{"formula": "Ta3O", "sg": "R-3c", "xc": "ML-DFT-r2SCAN", "free-carrier plasma frequency [eV]": 3.60}
{"formula": "Li2VCl8", "sg": "#12", "xc": "ML-r2SCAN+U+rVV10", "CBM effective mass [m_e]": 5.0}